According to ML-r²SCAN+rVV10 with HSE06 band edges, Pnma Cs2S(001) on Pm-3m ScF3(110), fit 3 has a barrier height for holes going from Cs₂S to ScF₃ of 6.07 eV. At the ML-r²SCAN+rVV10 with HSE06 band edges level, the pyrochlore Ca₂Nb₂O₇ (110)/columbite MgNb₂O₆ (110) heterointerface, fit 2 shows a barrier height for holes going from Ca₂Nb₂O₇ to MgNb₂O₆ of 1.62 eV. At the ML-r²SCAN+rVV10 with HSE06 band edges level, Pnma Ca2GeO4(101) on P-62m CaAgAs(0001) shows a barrier height for holes going from Ca₂GeO₄ to CaAgAs of -4.64 eV. At the ML-r²SCAN+rVV10 with HSE06 band edges level, the cubic PbTe (100)/rhombohedral Th₃N₄ (0001) heterointerface shows a barrier height for holes going from PbTe to Th₃N₄ of 0.22 eV. According to ML-r²SCAN+rVV10 with HSE06 band edges, P2/c ZnWO4(110) on P-43n Ag3PO4(110) has a barrier height for holes going from ZnWO₄ to Ag₃PO₄ of -1.75 eV. According to ML-r²SCAN+rVV10 with HSE06 band edges, Fm-3m NiO(100) on I4/mmm BaO2(001), fit 2 has a barrier height for holes going from NiO to BaO₂ of 0.31 eV. According to ML-r²SCAN+rVV10 with HSE06 band edges, the cubic Ag₂O (100)/monoclinic PbTi₃O₇ (101) heterointerface has a barrier height for holes going from Ag₂O to PbTi₃O₇ of 0.57 eV. At the ML-r²SCAN+rVV10 with HSE06 band edges level, the tetragonal ZnF₂ (100)/trigonal SrMg₂Bi₂ (0001) heterointerface shows a barrier height for holes going from ZnF₂ to SrMg₂Bi₂ of -5.53 eV.